Calculated results with some random noise added

Al2O3 in R-3c, In migration by the interstitial mechanism, corundum, charge +1 | approximate r2SCAN | migration enthalpy (along [0 0 1]): 1.73 eV
monoclinic HfO2, N on O's site next to N on O's site | approximate HSE06 | energy of the +4/+3 transition above the valence band top: 0.95 eV
β-Ga2O3, substitutional Cl on the O site next to Si at a site normally held by Ga | approximate HSE06 | binding energy (positive if they attract) (between neutral defects): -0.79 eV
diamond-cubic Ge, nearest-neighbour configuration of a vacant Ge site and the Ga-on-Ge substitution | approximate HSE06 | ε(-2/-3) above the valence band maximum: 0.5 eV
alpha-quartz SiO2, P_Si-V_Si complex | approximate HSE06 | binding energy (positive if they attract) (P_Si(+1) + v_Si(-1) → P_Si–v_Si(0)): 2.39 eV
cubic BN, substitutional Si on the B site with substitutional Si on the B site as its nearest neighbour | approximate HSE06 | E(+2/+1) − E_VBM: 3.95 eV
beta-SiC, B on C's site next to P on Si's site | approximate HSE06 | equilibrium binding energy at the valence band's top: 0.41 eV
HfZrO4 in Pc, nearest-neighbour configuration of Ti at a site normally held by Hf and F occupying one O site, an ordered alloy | approximate HSE06 | binding energy (positive if they attract) (F_O(+1) + Ti_Hf(+1) → F_O–Ti_Hf(+2)): -0.13 eV
wurtzite AlN, substitutional boron on the aluminum sublattice next to beryllium in place of one aluminum atom | approximate HSE06 | E(0/-1) − E_VBM: 1.33 eV
Ir, vacancy-assisted diffusion of substitutional vanadium on Ir sites | approximate r²SCAN | migration barrier (in all three dimensions): 1.96 eV
silicon, Sn_Si substitutional defect in the first coordination shell of an extra Si atom between lattice sites | approximate HSE06 | position of the +2/0 level above the VBM: 0.71 eV
wurtzite GaN, Mn at a site normally held by Ga directly beside substitutional Zn on the Ga site | approximate HSE06 | 0/-1 ionization level above the VBM: 1.06 eV
SnO in P4/nmm, F interstitial, q = -1, tetragonal | approximate HSE06 | migration barrier (within the (0 0 1) plane): 0.42 eV
zircon-type HfSiO4, F on O's site next to F on O's site | approximate HSE06 (remark: the host may rearrange around F_O–F_O(-2); some electrons of F_O–F_O(-4) may be the host's own) | transition level for -2/-4 relative to the VBM: 7.3 eV
SiGe, ordered as zinc blende (the real alloy is random), Cu on interstitial sites with charge 0, unpaired electrons: 1 | approximate r2SCAN (remark: At the lowest form or the saddle a carrier is only weakly bound, and spreads over much of the supercell; The lowest form's or the saddle's largest moves, in the smaller cell and then in HSE06, add up to over 0.8 Å, so HSE06's value is less sure) | kinetic barrier to long-range diffusion (in all three dimensions): 0.08 eV
2H-MoS2, single P atom replacing S and Ti substituting for Mo on neighbouring sites | approximate HSE06 (remark: P_S–Ti_Mo(-3) may not be converged) | ε(-2/-3) measured down from the conduction band edge: 0.18 eV
monoclinic ZrO2, La_Zr-Ta_Zr pair | approximate HSE06 | complex binding energy with E_F at mid-gap: 0.69 eV
bulk 2H-WS2, diffusing Mn interstitials in charge state 0, unpaired electrons: 3 | approximate r2SCAN (remark: In r2SCAN, at the highest saddle, 1.0 electrons are in levels that lie above the host's conduction edge or under 0.15 eV below it, so they may be the host's, and the defect may not hold this charge there) | migration energy (within the (0 0 1) plane): 0.5 eV
ZrSiO4 in I41/amd, V_O-V_Si pair | approximate HSE06 (remark: v_O–v_Si can rearrange into a lower defect; v_Si can rearrange into a lower defect) | binding energy of the complex formed via v_O(+1) + v_Si(-4) → v_O–v_Si(-3): 3.48 eV
InP in F-43m, Y migration by the vacancy mechanism, zinc-blende, on In's site, paired with a vacancy of In, charge -3 | approximate HSE06 | hopping barrier for long-range diffusion (in all three dimensions): 1.85 eV
bixbyite In2O3, 1NN complex of N substituting for O with one Mg atom in place of a host In atom | approximate HSE06 | ε(+2/+1) referenced to the valence band edge: 1.98 eV
fluorite-type NiSi2, Ga on the Ni site paired with a Ni vacancy | approximate r2SCAN (remark: In r2SCAN the search met a form with two or more host atoms on other elements' sites, 3.3 eV under the path's top; The r2SCAN search in 96 sites also met a path whose top is at only about 3.0 eV) | migration energy (in all three dimensions): 3.51 eV
hexagonal La2O3 in P-3m1, complex of Ge substituting for La and the La vacancy at nearest-neighbour separation | approximate HSE06 (remark: the host may rearrange around Ge_La–v_La(0); Ge_La–v_La can rearrange into a lower defect; the host may rearrange around v_La(0)) | neutral-state association energy: 3.51 eV
rutile SnO2, Fe atom at an interstitial site, q = +2, unpaired electrons: 4 | approximate HSE06 (remark: In r2SCAN, at the highest saddle, a mostly filled level lies 0.29 eV above the host's conduction edge, so with that method's gap the defect may not hold this charge there) | kinetic barrier to long-range diffusion (along [0 0 1]): 0.24 eV